Estimated by a model fitted to DFT

1. alpha-Al2O3 [R-3c], Fe on Al's site next to a vacancy of Al: ML-predicted DFT-HSE06 E_bind (Fermi energy at the valence band edge, positive means attraction) -0.82 eV
2. monoclinic zirconia, Sc_{Zr}-W_{Zr} pair: ML-DFT-HSE06 E_bind (Sc_{Zr}[0] + W_{Zr}[2+] -> (Sc_{Zr}-W_{Zr})[2+], positive means attraction) 0.21 eV
3. HfSiO4 [I41/amd], Cd on Hf's site next to a vacancy of Si: ML-DFT-HSE06 E_bind (Cd_{Hf}[2-] + Va_{Si}[4-] -> (Cd_{Hf}-Va_{Si})[6-], positive means attraction) -2.01 eV
4. sinoite (disilicon dinitride oxide), O_{N}-Na_{i} pair: ML-estimated DFT-HSE06 E_bind (O_{N}[-] + Na_{i}[+] -> (O_{N}-Na_{i})[0], positive means attraction) 1.93 eV
5. IGZO [#10], Si_{Zn}-Li_{i} pair, compositionally ordered alloy: ML-DFT-HSE06 E_bind (Si_{Zn}[2+] + Li_{i}[+] -> (Si_{Zn}-Li_{i})[3+], positive means attraction) -0.64 eV
6. monoclinic hafnium oxide, Ba_{Hf}-O_{Hf} pair: ML-predicted DFT-HSE06 E_bind (Ba_{Hf}[2-] + O_{Hf}[-] -> (Ba_{Hf}-O_{Hf})[3-], positive means attraction) 1.14 eV
7. A-lanthanum oxide, C_{La}-N_{i} pair: ML-DFT-HSE06 E_bind (neutral defects, positive means attraction) 3.65 eV
8. β-gallium oxide, Cl_{O}-N_{i} pair: ML-predicted DFT-HSE06 E_bind (Fermi energy at the conduction band edge, positive means attraction) 0.6 eV
9. rutile TiO2 [P42/mnm], Al on Ti's site next to Cl on O's site: ML-predicted DFT-HSE06 E_bind (Al_{Ti}[0] + Cl_{O}[3+] -> (Al_{Ti}-Cl_{O})[3+], positive means attraction) 0.65 eV
10. α-quartz silica [#154], O-site F neighboring vanadium in an interstitial position: ML-predicted DFT-HSE06 E_bind (F_{O}[0] + vanadium_{i}[+] -> (F_{O}-vanadium_{i})[+], positive means attraction) 2.1 eV
11. alpha-quartz germanium dioxide [#152], Lu_{Ge}-Ni_{i} pair: estimated DFT-HSE06 E_bind (Lu_{Ge}[-] + Ni_{i}[0] -> (Lu_{Ge}-Ni_{i})[-], positive means attraction) 0.42 eV
12. bixbyite indium oxide, Zn_{In}-K_{i} pair: ML-estimated DFT-HSE06 E_bind (Zn_{In}[0] + K_{i}[+] -> (Zn_{In}-K_{i})[+], positive means attraction) 0.42 eV
13. 4H-silicon carbide [#186], Sc_{Si}-O_{i} pair: ML-estimated DFT-HSE06 E_bind (neutral defects, positive means attraction) 1.33 eV
14. magnesium oxide, Cl_{O}-Ge_{Mg} pair: ML-DFT-HSE06 E_bind (neutral defects, positive means attraction) 1.47 eV
15. silicon, Na_{i}-Na_{i} pair: ML-predicted DFT-HSE06 E_bind (Fermi energy at the conduction band edge, positive means attraction) -0.03 eV
16. zinc telluride, Mn_{Zn}-Ni_{i} pair: ML-DFT-HSE06 E_bind (Mn_{Zn}[0] + Ni_{i}[+] -> (Mn_{Zn}-Ni_{i})[+], positive means attraction) 0.39 eV
17. wurtzite GaN [P63mc], S on N's site next to a vacancy of Ga: ML-DFT-HSE06 E_bind (S_{N}[+] + Va_{Ga}[-] -> (S_{N}-Va_{Ga})[0], positive means attraction) 2.24 eV
18. ceria (CeO2) [Fm-3m], Al on Ce's site next to Ge on Ce's site: ML-estimated DFT-HSE06 E_bind (Al_{Ce}[+] + Ge_{Ce}[+] -> (Al_{Ce}-Ge_{Ce})[2+], positive means attraction) 0.66 eV
19. cadmium telluride, Ag_{Cd}-Se_{Te} pair: ML-DFT-HSE06 E_bind (neutral defects, positive means attraction) 0.12 eV
20. cubic yttrium oxide, Nb_{Y}-Si_{Y} pair: ML-DFT-HSE06 E_bind (Nb_{Y}[2+] + Si_{Y}[+] -> (Nb_{Y}-Si_{Y})[3+], positive means attraction) 0.38 eV
21. cuprous oxide [#224], Zn_{Cu}-Be_{i} pair: ML-DFT-HSE06 E_bind (Fermi energy at the valence band edge, positive means attraction) -1.2 eV
22. h-boron nitride, Si_{B}-Fe_{i} pair: ML-estimated DFT-HSE06 E_bind (Si_{B}[0] + Fe_{i}[0] -> (Si_{B}-Fe_{i})[0], positive means attraction) 1.55 eV
23. antiferrodistortive strontium titanate, Si_{Ti}-Zn_{Sr} pair: surrogate DFT-HSE06 E_bind (Si_{Ti}[0] + Zn_{Sr}[0] -> (Si_{Ti}-Zn_{Sr})[0], positive means attraction) 0.05 eV
24. HZO [#7], Li_{Zr}-Be_{i} pair, compositionally ordered alloy: ML-DFT-HSE06 E_bind (Li_{Zr}[3-] + Be_{i}[2+] -> (Li_{Zr}-Be_{i})[-], positive means attraction) 2.37 eV